Estimated by a model fitted to DFT

| Compound | System | Functional | Equilibrium binding energy at mid-gap [eV] |
|---|---|---|---|
| monoclinic HfO2 | sodium substituting for hafnium paired with yttrium at a hafnium site | ML-HSE06 | -0.56 |